# Surrogate-model predictions for real and hypothetical materials (not first-principles results)

Ru6Ta5Ti (#71) by ML-r2SCAN → bulk elastic modulus 265 GPa